## Sc₇P₆Ru₃Rh₁₅ (R3, #146)
ML-PBEsol+SOC results
phonon-limited resistivity at 300 K: 107 μΩ cm

## Ba₉Sc₃Pd₆O₁₆ (Cmcm, #63)
ML-HSE06 hybrid DFT results
estimated band gap: 0.0 eV

## ErLa3O6 (P3121)
ML-r2SCAN meta-GGA results
bulk modulus: 126 GPa

## Tl₂NpW₃O₁₂ (P2₁2₁2, #18)
ML-HSE06 hybrid DFT results
electronic permittivity: 4.7

## amorphous SiO₂/HfO₂ gate stack with 75% Ca–25% W oxide dipole layer
ML-r2SCAN meta-GGA results
remark: a learned potential made the glass; this method failed a lab check; the HfO2 is largely crystalline
threshold shift: -0.67 V

## BaTi2ZnNiO7 (Pna21), at 300 K
ML-r²SCAN+U results
isotopically pure lattice thermal conductivity: 2.5 W/(m K)

## Nb₃Rh/AlP (110) contact
ML-r²SCAN with HSE06 band edges results
remark: this method failed a lab check
electron barrier: 0.6 eV

## Al₄Cu₁₂AgAu₃ (P3m1, #156)
ML-r2SCAN meta-GGA results
estimated band gap: 0.0 eV

## amorphous GaGeTeSe (atomic ratio Ga:Ge:Te:Se = 9:6:14:71)
ML-r²SCAN+D3 results
remark: a learned potential made the glass
estimated gap without tail states: 1.3 eV

## NbCoRhZn (I4̄m2, #119)
ML-r2SCAN meta-GGA results
formation energy: -0.3 eV per atom

## C₂H₆PONSCl₂ (P1̄, #2)
ML-r²SCAN and r²SCAN+rVV10 results
electronic permittivity: 2.8

## Cs₃H₅N₆O₁₃ (R3̄m, #166)
ML-r²SCAN+rVV10 results
hole mass: 13 m_e